Machine-learning estimates, not calculations

With surrogate HSE06, we obtain for Ge on Ga's site next to interstitial Cu in wurtzite GaN a binding energy of the neutral pair of 0.88 eV.